Estimated by a model fitted to DFT

ML-r2SCAN+rVV10 gives Cmce CoGe2(110) on C2/m Ga2O3(100) (remark: this method failed a lab check: work of separation) a work of separation of 0.85 J/m^2.

ML-r2SCAN+rVV10 predicts that LaSb(100)/monoclinic BiVO4(11-1) (remark: this method failed a lab check: work of separation) has a work of separation of 1.1 J/m^2.

ML-r2SCAN+rVV10 predicts that Al2TiO5(010)/AlAs(110) has a work of separation of 0.63 J/m^2.

ML-r2SCAN+rVV10 predicts that Immm Nb3B4(001) on Fm-3m Xe(111) (remark: this method failed a lab check: work of separation) has a work of separation of 0.33 J/m^2.

ML-r2SCAN+rVV10 predicts that ZrSi(001)/NiAs(10-10) has a work of separation of 2.41 J/m^2.

ML-r2SCAN+rVV10 gives Ta2C(0001)/TaIr3(100) a work of separation of 6.96 J/m^2.

ML-r2SCAN+rVV10 gives P4/mmm Ba2Nb5O9(001) on P42/mnm MgTa2O6(100) (remark: this method failed a lab check: work of separation) a work of separation of 1.33 J/m^2.

ML-r2SCAN+rVV10 gives P63/mcm Sc5Ge3(0001) on P-3m1 SrMg2Sb2(0001) (remark: this method failed a lab check: work of separation) a work of separation of 2.06 J/m^2.

ML-r2SCAN+rVV10 gives Cs2PbCl6(100)/NaI(100) a work of separation of 0.11 J/m^2.

ML-r2SCAN+rVV10 gives CuPd(110)/SiC(110) (zinc blende type) (remark: this method failed its lab check) a work of separation of 3.25 J/m^2.

ML-r2SCAN+rVV10 gives Mo2GaC(0001)/Rh2P(100) a work of separation of 5.51 J/m^2.

ML-r2SCAN+rVV10 gives SrMoO4(001)/Cu2ZnGeS4(001) a work of separation of 0.59 J/m^2.